amorphous N2Ti2O7 on 4H-SiC
functional: ML-r2SCAN with hybrid band edges
remark: a learned potential made the glass; this method failed a lab check
conduction band step from the semiconductor to the insulator: -0.01 eV

amorphous Ta1O1.82N0.45 on SiGe
functional: ML-r2SCAN with hybrid band edges
remark: a learned potential made the glass; this method failed a lab check
conduction band step from the semiconductor to the insulator: 0.66 eV

a-Mg$_{0.8}$In$_{0.2}$O$_{1.1}$–4H-SiC interface
functional: ML-r2SCAN with hybrid band edges
remark: a learned potential made the glass; this method failed a lab check
conduction band step from the semiconductor to the insulator: -1.22 eV

amorphous Y0.6Si0.4O1.24N0.31 on GaN
functional: ML-r2SCAN with hybrid band edges
remark: a learned potential made the glass; this method failed a lab check
conduction band step from the semiconductor to the insulator: 2.07 eV

a-B$_2$Sr$_2$O$_5$–1L MoS$_2$ interface
functional: ML-r2SCAN with hybrid band edges
remark: a learned potential made the glass; this method failed a lab check
conduction band step from the semiconductor to the insulator: 3.71 eV

a-Ga$_{0.6}$Si$_{0.4}$O$_{1.24}$N$_{0.31}$–GaN interface
functional: ML-r2SCAN with hybrid band edges
remark: a learned potential made the glass; this method failed a lab check
conduction band step from the semiconductor to the insulator: 1.48 eV

amorphous B0.7Hf0.3O1.65 on 4H-SiC
functional: ML-r2SCAN with hybrid band edges
remark: a learned potential made the glass; this method failed a lab check
conduction band step from the semiconductor to the insulator: 2.13 eV

a-MgSiO$_3$–1L WS$_2$ interface
functional: ML-r2SCAN with hybrid band edges
remark: a learned potential made the glass; this method failed a lab check
conduction band step from the semiconductor to the insulator: 2.59 eV